Estimated by a model fitted to DFT

ML-r²SCAN+rVV10 gives a film of B2 HoMg (100) on wurtz-stannite Cu2MgSiS4 (010) (remark: this method failed a lab check: work of separation) a work of separation of 2.04 J/m². ML-r²SCAN+rVV10 predicts that Sc (0001) on C40-type VSi2 (0001) (remark: this method has passed no lab check, and failed one on pairs that react) has a work of separation of 3.52 J/m². ML-r²SCAN+rVV10 predicts that a film of D0a TaNi3 (010) on orthorhombic Cs2P3 (001) (remark: this method failed a lab check: work of separation) has a work of separation of 0.55 J/m². ML-r²SCAN+rVV10 predicts that a film of rhombohedral BiFeO3 (11-20) on tetragonal CuBSe2 (101) has a work of separation of 1.16 J/m². ML-r²SCAN+rVV10 gives P4/mbm Mo3B2(110) on P-6m2 WC(10-10) a work of separation of 5.5 J/m². ML-r²SCAN+rVV10 gives a film of cubic Co2MnSi (111) on tetragonal NbAs (101) a work of separation of 3.6 J/m². ML-r²SCAN+rVV10 predicts that a film of orthorhombic V3B4 (001) on tetragonal SmSF (001) (remark: this method failed a lab check: work of separation) has a work of separation of 2.1 J/m². ML-r²SCAN+rVV10 predicts that a film of tetragonal Mo2B (211) on tetragonal Sn (110) has a work of separation of 2.68 J/m².